# Surrogate-model predictions for possibly hypothetical materials (not simulated directly)

When a pair of Sc_Y and Y_Sc antisite defects in orthorhombic Ag2 Sc2 Y1 [Cmcm] (charge: 0) is calculated with ML-r2SCAN meta-GGA, the site-exchange energy for two neighboring atoms is 0.02 eV.